All results below come from a machine-learned surrogate that estimates what the named method would give; none is a calculation or measurement. Some random noise has been added.

Next is F on Ge's site next to Pd on Si's site in zinc-blende SiGe (F-43m, an ordered alloy), where ML-predicted HSE06 puts the association energy for neutral defects (energy released on pairing) at 2.62 eV.
[ML-predicted HSE06] The neutral-interstitial binding energy for the defect in diamond cubic Si (Fd-3m) made by adding an interstitial Cr atom to a single Ge2V defect is about 3.0 eV.
The short answer is that the ML-predicted HSE06 pairing energy (neutral defects, positive if bound) for interstitial Co next to interstitial Pt in rhombohedral LaAlO3 (R-3c) is 1.1 eV.
With ML-predicted r2SCAN, the minimum segregation energy (interface minus semiconductor interior, at the most favourable site) for the Ni2Si/Ge(111) interface with the Ta_i defect (remark: an idealized interface) is -2.6 eV.
The entry for the Ni(001)/TiO2(110) (rutile structure) interface with Al impurities at 1.2e15 cm⁻² (remark: not checked against measurements) records the ML-predicted r2SCAN work of separation (relaxed separated slabs minus the joined interface, per unit area, with the impurity on its preferred side) as 1.8 J/m².
What does ML-predicted r2SCAN give for the relaxed work of separation (impurity left on the energetically preferred surface) of Ta(110) on BaO(110) (rock salt structure) with N at 1.05 monolayer coverage between them (remark: not checked against measurements)? about 1.1 J/m².
Here the best-site segregation energy (interface minus semiconductor interior) for the N-on-Si substitution at the HfZn2 (relaxed from COD 7221109)/Si(110) interface (remark: an idealized interface) is given by ML-predicted r2SCAN as -2.90 eV.
Using ML-predicted r²SCAN+rVV10, we find that the interfacial work of separation (both surfaces relaxed, impurity retained by the one that binds it more strongly) for Ru(0001) on Ta2O5(100) (B-type pentoxide structure) with F at a coverage of 0.38 ML where the two meet (remark: this method failed a lab check: a work of adhesion's change between two substrates) is about 1.5 J/m².
Evaluating the solute segregation energy (energy with the dopant at its preferred interface site less that with it in the semiconductor) for interstitial Sc located at the SiGe(001)/Y2In (relaxed from COD 1539401) boundary (remark: an idealized interface) with ML-predicted r2SCAN gives about -3.5 eV.
The value we adopt for the ML-predicted r2SCAN bulk-to-interface transfer energy (dopant energy at the best interface site minus that in the semiconductor) of a substitutional In atom at the interface that Ge(001) forms with a-Al0.8Y0.2O1.5 (remark: an idealized interface; a learned potential made the glass) is -0.36 eV.
